These notes report only estimates from a machine-learned model of what the named methods would give, not calculations or measurements. Some random noise has been added.

Result for the (Co_i + Mn_i) complex in θ-alumina, surrogate DFT-HSE06 level, binding energy Eb for neutral pair from neutral constituents (positive means attraction): 2.2 eV.
The association energy (energy released on pairing) for neutral pair from neutral constituents that surrogate DFT-HSE06 assigns to F_O–F_O in quartz-type GeO2 is 0.60 eV.
With exchange and correlation described by surrogate DFT-HSE06, the E_bind (positive if bound) for neutral pair from neutral constituents for F on Te's site next to interstitial Co in ZnTe (F-43m) is 0.6 eV.
The surrogate DFT-HSE06 number for the neutral complex binding energy of Ni on the Te sublattice next to one Sb atom in place of a host Mo atom in single-layer MoTe2 is 2.3 eV.
Surrogate DFT-HSE06 | N on S's site next to interstitial Zn in zinc-blende ZnS (F-43m) | pair binding energy (energy cost of separating the pair) for neutral pair from neutral constituents | about 3.46 eV
